| Crystal | Symmetry | Case | Method | Remark | Result |
|---|---|---|---|---|---|
| Na3PSe4 (sodium tetraselenophosphate) | P-31m | (10-13) slab, from the bulk band edges | ML-HSE06 | - | ionisation energy 5.1 eV |
| amorphous Si67Ti33 oxynitride with 83% N | - | - | ML-r2SCAN with HSE06's shift | a learned potential made the glass; this method failed a lab check | predicted E_Tauc 3.2 eV |
| CaPdGe | Pnma | (101) slab | ML-RPBE | - | DFT (RPBE) adsorption energy for Cl* -2.1 eV |
| Zn0.6875Cd0.3125Se/In0.125Ga0.875P on Al0.5625Ga0.4375P(001) | - | - | ML-HSE06 + SOC | this method failed a lab check | band offset CBM(second layer) − CBM(first layer) 0.4 eV |